Q: What does ML-r2SCAN+rVV10 with HSE06 band edges give for a cubic ZnS(110)/YOF(0001) heterostructure?
A: The valence offset (film less substrate) is 1.66 eV.

Q: What does ML-r2SCAN+rVV10 give for P63/mcm Hf5Al3N(10-10) on I-42d CuGaSe2(110) (remark: this method failed a lab check)?
A: The work of separation is 1.91 J/m².

Q: What does ML-r2SCAN give for the (1 0 0) face of Pr2(SO4)3 (Pbcn) (remark: 4f levels left out)?
A: The ionization energy is 7.68 eV.

Task: estimate the ML-r2SCAN result for RaPtAl4O2(BO3)4 (P2_1/m).
Answer: energy of formation -2.78 eV/atom